At the ML-r²SCAN with HSE06 band edges level, the Ba_{Li} defect in tetragonal Li₂CN₂ (space group I4/mmm, no. 139) (remark: further charges may be stable) shows a (0/1−) defect level above the top of the valence band of 4.4 eV. According to ML-DFT-r2SCAN, orthorhombic GaCa₂Si₃ (space group Imm2, no. 44) has a plasma frequency ωp of 4.5 eV. According to ML-DFT-r2SCAN, amorphous Se69Sr31 oxynitride with 28% N (remark: a learned potential made the glass) has a formation energy per atom (ΔEf) of -1.6 eV atom⁻¹. According to ML-r²SCAN+rVV10 with HSE06 band edges, PbClF(001) grown on Ba₅Ta₄O₁₅(0001) has a valence-band edge of PbClF above that of Ba₅Ta₄O₁₅ of -2.1 eV. According to ML-r²SCAN+rVV10 with HSE06 band edges, tetragonal BaTiO₃(210) with an As(0001) overlayer (remark: this method failed a lab check) has a ΦBn of 0.5 eV. At the ML-r²SCAN+rVV10 level, hexagonal Sm₂OSeF₂ (space group P6₃/m, no. 176) shows a mh of 1.6 m0. At the ML-DFT-r2SCAN level, Hf₂Au on GaAs(110) shows an interfacial energy of 0.4 J m⁻². At the ML-r²SCAN+rVV10 level, rhombohedral TbNaSe₂ (space group R-3m, no. 166) shows a B0 of 45 GPa. According to ML-DFT-r2SCAN, orthorhombic WB(102) (space group Pnma, no. 62) has a surface energy per unit area of 2.6 J m⁻². According to ML-r²SCAN+U, orthorhombic Mg₂Ac₂O₅ (space group Pnma, no. 62) has a B0 of 121 GPa. According to ML-r²SCAN+rVV10, triclinic C₁₁H₁₉Cl₂NO₃RuS₂ (space group P-1, no. 2) has a mh of 23 m0. According to ML-RPBE, the (001) surface of Sr2Pd3AsP2 (space group Immm) has a RPBE adsorption energy of H of 0.0 eV.